MgTi7Cu14Ni2As16 in P-3m1 was studied in ML-PBEsol+SOC, where its ρ(300 K) equals 72 μΩ cm.
ordered CsMg0.5Zn0.5InTe3 in P-1 was studied in ML-r2SCAN+rVV10, where its bulk elastic modulus equals 18.6 GPa.
Within ML-HSE06+SOC, an InP/AlAs0.25Sb0.75 heterostructure, (001) orientation, at the in-plane lattice constant of InP (remark: this method failed a lab check) is found to have a VBO (first layer relative to the second layer) of -0.72 eV.
Within ML-r2SCAN, the (011) face of K2ZnI4 in P2_1/m is found to have an ionization energy of 5.91 eV.
Within ML-r2SCAN, a dilute W solute in Zn in Fm-3m is found to have an enthalpy of solution from the pure element of 2.27 eV.
AlAs0.0625Sb0.9375/Al0.1875Ga0.8125As on GaAs0.25Sb0.75(001) was studied in ML-HSE06+SOC (remark: this method failed a lab check), where its CBO (second layer relative to the first layer) equals -0.76 eV.
Within ML-r2SCAN, RbTlTiF6 in P1 is found to have a conduction-band effective mass of 21.8 m_0.
Y2Au3ZnSi4 in P-4m2 was studied in ML-r2SCAN, where its predicted energy gap equals 0.00 eV.
Within ML-r2SCAN+rVV10, a two-layer MgB2Se6 slab (remark: this method failed a lab check) is found to have an interlayer separation energy of 0.264 J m-2.
MgSiN2 (010) (Pna2_1) grown on CaAgAs (10-10) (P-62m) was studied in ML-r2SCAN+rVV10 with HSE06 band edges, where its VBO (film relative to the substrate) equals -2.83 eV.
The (001) surface of Sc2ReGe in P4/mmm was studied in ML-RPBE, where its E_ads(N) from RPBE equals -1.83 eV.
Within ML-RPBE, the (210) face of AgZnBSe3 in Pc is found to have an E_ads(N) from RPBE of 1.52 eV.
The (001) face of AgCu3F9 in P2_1/m was studied in ML-r2SCAN, where its WF equals 7.10 eV.
Within ML-r2SCAN, InSbSe3 in P6_3/m is found to have a static dielectric constant ε0 of 26.1.
The (001) surface of V2S5 in C2/m (from the bulk band edges) was studied in ML-r2SCAN, where its ionization energy equals 5.76 eV.
melt-quenched amorphous 54ZnO-28SiO2-18WO3 (mol%) was studied in ML-r2SCAN+rVV10 (remark: a learned potential made the glass), where its density ρ equals 4.87 g/cm^3.
Within an ML model of a dielectric-dependent hybrid+SOC, a β-Al0.75Ga1.25O3/β-In2O3 heterostructure, (−201) orientation, at the in-plane lattice constant of β-In0.25Ga1.75O3 (remark: this method failed a lab check) is found to have a CBO (second layer relative to the first layer) of -1.41 eV.
Li2C2 in Immm was studied in ML-r2SCAN+rVV10, where its predicted energy gap equals 3.63 eV.
N on Te's site in MgCdTe2 in P3m1 was studied in ML-HSE06 (remark: further charges may be stable), where its (0/-) charge transition level above the VBM equals 0.17 eV.
Within ML-r2SCAN, the (110) face of Bi2Zr5O13 in P2_1/c is found to have an ionization energy of 5.95 eV.
amorphous In54Al25Sn21 oxide was studied in ML-r2SCAN+rVV10 (remark: a learned potential made the glass), where its formation energy equals -2.11 eV atom⁻¹.
melt-quenched amorphous Ge19Te51Se19S11 was studied in ML-r2SCAN with HSE06's shift (remark: a learned potential made the glass; this method failed a lab check), where its predicted band gap energy by the Tauc method equals 0.87 eV.
Within ML-DD-r2SCANH with spin-orbit coupling, SrLuHO2 in P3_1 is found to have a predicted energy gap of 6.32 eV.
Within ML-r2SCAN, MgPa4O10 in I4/m is found to have a predicted energy gap of 0.00 eV.
Within ML-HSE06+SOC, In0.5Al0.1875Ga0.3125As0.375P0.625/GaAs0.1875Sb0.8125 on InP(001) (remark: this method failed a lab check) is found to have a VBO (first layer relative to the second layer) of -0.94 eV.
Y9Ge3P2N3 in P1 was studied in ML-PBEsol, where its bulk elastic modulus equals 90 GPa.
Within ML-r2SCAN+rVV10 with HSE06 band edges, ZrO2 (100) (P4_2/nmc) grown on CoAsS (010) (Pca2_1) is found to have a VBO (film relative to the substrate) of -1.32 eV.
Within ML-r2SCAN, melt-quenched amorphous Al0.63Si0.37O1.289N0.264 (remark: a learned potential made the glass) is found to have a formation energy of -2.67 eV atom⁻¹.
Within ML-r2SCAN+rVV10, MgAl6Se3S4 in P-4n2 is found to have a shear modulus μ of 20.5 GPa.
a two-layer Zn3Ga2S6 slab was studied in ML-r2SCAN+rVV10 (remark: this method failed a lab check), where its interlayer separation energy equals 0.399 J m-2.
Within ML-r2SCAN+rVV10 with HSE06 band edges, Fm-3m Ca(111) on R-3m Sb2Te2Se(0001) (remark: this method failed a lab check) is found to have an n-SBH of -0.34 eV.
ordered ReSe1.5S0.5 in P-1 was studied in ML-r2SCAN+rVV10, where its effective hole mass equals 1.05 m_0.